C6H7K2NO9S (P-1), neutral O vacancy, O-rich
functional: ML-hybrid DFT (HSE06)
ΔE_f: 1.6 eV

CsVP2S6 (P2/c), neutral V vacancy, V-rich
functional: ML-r2SCAN+rVV10
ΔE_f: 4.9 eV

Sc3SnS6 (R-3), neutral V_S, in the sulfur-rich limit
functional: ML-DFT (r2SCAN)
ΔE_f: 2.1 eV

Ge4CdSe5 (P3m1), neutral Se vacancy, Se-rich
functional: ML-r2SCAN+rVV10
ΔE_f: 2.0 eV

Ca3Hf2O7 (Ccce), neutral O vacancy, O-rich
functional: ML-DFT (r2SCAN)
ΔE_f: 6.9 eV

Rb2V3O9 (P2_1), neutral Vac_Rb, in the rubidium-rich limit
functional: ML-r2SCAN+U
ΔE_f: 5.5 eV

CuSbSe2 (I-42d), neutral V_Cu, in the copper-rich limit
functional: ML-DFT (r2SCAN)
ΔE_f: 0.0 eV

Cu3Ru3F11 (Pn-3), neutral F vacancy, F-rich
functional: ML-DFT (r2SCAN)
ΔE_f: 3.9 eV